Estimates from a network trained on simulations for possibly hypothetical materials (not simulated directly).

We ran ML-hybrid DFT (HSE06) on the BaGeS3 (10-1) surface (P2_1/c) (from the bulk band edges) and found that its E_vac − E_VBM is 5.67 eV.
When Ba and Ti on each other's sites in Ba3Ti2O7 (P21/c) (charge: 0) is calculated with ML-DFT (r2SCAN), the site-exchange energy for two neighboring atoms is 4.28 eV.
When SnFe3Si (R-3m) is calculated with ML-DFT (r2SCAN), the bulk modulus K is 119 GPa.
We ran ML-r2SCAN+rVV10 on a neutral Te vacancy in RbBa2Na2SiTe5 (Pbam) (Te-rich) and found that its ΔEf is 2.29 eV.
We ran ML-DFT (r2SCAN) on the (001) surface of Sr2Mn2CaO7 (C2/m) and found that its E_vac − E_VBM is 4.11 eV.
We ran ML-r2SCAN+D3 on a-Ga0.06Ge0.13As0.12Te0.69 (remark: a learned potential made the glass) and found that its form. energy is 0.04 eV atom⁻¹.
When a neutral copper vacancy (V(Cu)) in copper gallium diselenide (I-42d) (Cu-rich) is calculated with ML-r2SCAN+rVV10, the ΔEf is 0.12 eV.
When the (10-1) surface of Y2NpCr2O9 (P-1) (from the bulk band edges) is calculated with ML-DFT (r2SCAN), the E_vac − E_VBM is 5.04 eV.